SrRuO₃ (100) on a RuSb₂ (101) substrate; ML-r2SCAN+rVV10 with HSE06 band edges (remark: this method failed a lab check); electron barrier: 0.34 eV
SiAs₂O₇ (P2₁/c, no. 14); ML-r²SCAN; static dielectric constant: 6.7
BPS₄ (I222, no. 23), Si atom occupying a B lattice site, growth conditions most conducive to defect formation; ML-r2SCAN+rVV10 with HSE06 band edges (remark: further charges may be stable); formation energy with Fermi level in mid gap: 1.15 eV
CsICl₂ (R3̄m, no. 166); ML-r²SCAN; formation energy: -1.32 eV/atom
ZrTa3Re4 (R-3m), (10-10) surface; ML-r²SCAN; surface energy: 3.43 J/m2
RbInW2O8 (C2/c); ML-r2SCAN+D4; bulk modulus: 88 GPa
melt-quenched amorphous tantalum aluminum titanium oxynitride (Al/(Ta+Al+Ti) = 0.33, Ti/(Ta+Al+Ti) = 0.06, N/(N+O) = 0.36); ML-r²SCAN (remark: a learned potential made the glass); formation energy: -2.21 eV/atom
melt-quenched amorphous Si₀.₁₂Sb₀.₅₂Te₀.₂₂Se₀.₁₄; ML-r2SCAN+rVV10 (remark: a learned potential made the glass); density: 5.39 g/cm³